Formula, Theory, Remark, Effective work function [eV]
MoBe on amorphous HfSiO4, ML-r2SCAN, a learned potential made the glass; this method failed a lab check, 4.12
VIn/amorphous SiO2, ML-r2SCAN, a learned potential made the glass; this method failed a lab check, 4.16
"AuTc/amorphous ZrO2, with 2 O/nm² at the interface", ML-r2SCAN, a learned potential made the glass; this method failed a lab check, 4.82
crystalline NiRu/amorphous ZrO2, ML-r2SCAN, a learned potential made the glass; this method failed a lab check, 4.53
Ti3W on amorphous ZrO2, ML-r2SCAN, a learned potential made the glass; this method failed a lab check, 3.76
TiSi3/amorphous HfSiO4, ML-r2SCAN, a learned potential made the glass; this method failed a lab check, 4.26
Mo3Be/amorphous SiO2, ML-r2SCAN, a learned potential made the glass; this method failed a lab check, 4.06
crystalline Zr3NbC4 on amorphous HfSiO4, ML-r2SCAN, a learned potential made the glass; this method failed a lab check, 4.42
crystalline W3TiN4/amorphous HfO2, ML-r2SCAN, a learned potential made the glass; this method failed a lab check, 4.21
Nb3Cu/amorphous ZrO2, ML-r2SCAN, a learned potential made the glass; this method failed a lab check, 3.95
Ir3Rh on amorphous Al2O3, ML-r2SCAN, a learned potential made the glass; this method failed a lab check, 4.95
Mo3Nb/amorphous ZrO2, ML-r2SCAN, a learned potential made the glass; this method failed a lab check, 3.98
NbSc/amorphous ZrO2, ML-r2SCAN, a learned potential made the glass; this method failed a lab check, 3.63
"crystalline MnRu/amorphous HfO2, with 4.5 O/nm² at the interface", ML-r2SCAN, a learned potential made the glass; this method failed a lab check, 4.79
crystalline Ti3VC4 on amorphous ZrO2, ML-r2SCAN, a learned potential made the glass; this method failed a lab check, 4.37
"W3Ir/amorphous ZrO2, with 7 O/nm² at the interface", ML-r2SCAN, a learned potential made the glass; this method failed a lab check, 4.64
crystalline Ta3WC4/amorphous HfO2, ML-r2SCAN, a learned potential made the glass; this method failed a lab check, 3.98
Pt3Mg/amorphous HfSiO4, ML-r2SCAN, a learned potential made the glass; this method failed a lab check, 4.56
Fe3Y/amorphous ZrO2, ML-r2SCAN, a learned potential made the glass; this method failed a lab check, 3.64
Cr3Al/amorphous SiO2, ML-r2SCAN, a learned potential made the glass; this method failed a lab check, 4.01
Nb3Ni/amorphous Al2O3, ML-r2SCAN, a learned potential made the glass; this method failed a lab check, 3.93
Pt3Re/amorphous ZrO2, ML-r2SCAN, a learned potential made the glass; this method failed a lab check, 4.83
"AuCa/amorphous HfSiO4, with 2 O/nm² at the interface", ML-r2SCAN, a learned potential made the glass; this method failed a lab check, 3.90
crystalline Sc3Zn/amorphous HfO2, ML-r2SCAN, a learned potential made the glass; this method failed a lab check, 3.43